Surrogate-model predictions

surrogate r2SCAN+rVV10 run on Er(0001) on a MgI2(0001) substrate (remark: this method failed a lab check: work of separation) finished: separation work = 0.45 J m⁻²